A fitted model's guesses for real and hypothetical materials (not calculations)

When CoFe₁₀YZr [Imm2] is calculated with ML-DFT (r2SCAN), the estimated band gap is 0.00 eV.
We ran ML-DFT (r2SCAN) on Co2N [P-3m1] and found that its estimated band gap is 0.00 eV.